Q: What does ML-r2SCAN+rVV10 with HSE06 band edges give for the TaRuSb(110)/rhombohedral MoS2(0001) interface?
A: The valence offset (film less substrate) is 0.45 eV.